# Machine-learning estimates for materials that may not exist (not calculations)

With ML-r²SCAN, we obtain for Ag and Ba on each other's sites in W5Ba4Ag in P4/mmm (charge: 0) a formation energy of a close antisite pair of 1.9 eV.
Calculations on K and Zn on each other's sites in F3KZn in I-4m2, no. 119 (charge: 0) with ML-r²SCAN yield a formation energy of a close antisite pair of 2.9 eV.
With ML-r²SCAN, we obtain for the C_Ge + Ge_C antisite pair in germanium carbide (GeC) in F-43m, no. 216 (charge: 0) a formation energy of a close antisite pair of 5.7 eV.
Calculations on the Ti–V antisite pair in V2TiO4 in Fd-3m, no. 227 (charge: 0) with ML-r²SCAN+U yield a formation energy of a close antisite pair of 0.9 eV.
With ML-r²SCAN, we obtain for the Al_Hf + Hf_Al antisite pair in Al4TiHf2C6 in Imm2, no. 44 (charge: 0) a formation energy of a close antisite pair of 2.3 eV.
With ML-r²SCAN, we obtain for the Zr_Ni + Ni_Zr antisite pair in IrNi8In3Zr2 in Amm2, no. 38 (charge: 0) a formation energy of a close antisite pair of 1.5 eV.
Calculations on Y and Ga on each other's sites in Y2Ga3Al in Fmmm (charge: 0) with ML-r²SCAN yield a formation energy of a close antisite pair of 3.7 eV.
Calculations on N and O on each other's sites in Ti6ON in R32 (charge: 0) with ML-r²SCAN yield a formation energy of a close antisite pair of -0.1 eV.
Calculations on the Ga_Au + Au_Ga antisite pair in Ga7Au2 in Cmcm, no. 63 (charge: 0) with ML-r²SCAN yield a formation energy of a close antisite pair of 0.4 eV.
With ML-r²SCAN, we obtain for the Ti_Rh + Rh_Ti antisite pair in Rh5TiAs in P4/mmm, no. 123 (charge: 0) a formation energy of a close antisite pair of 1.5 eV.
Calculations on the Sn_Ta + Ta_Sn antisite pair in SnTa in Cmcm, no. 63 (charge: 0) with ML-r²SCAN yield a formation energy of a close antisite pair of 2.4 eV.
With ML-r²SCAN, we obtain for the Ba_Au + Au_Ba antisite pair in SnAu3Ba3 in C2/m, no. 12 (charge: 0) a formation energy of a close antisite pair of 2.2 eV.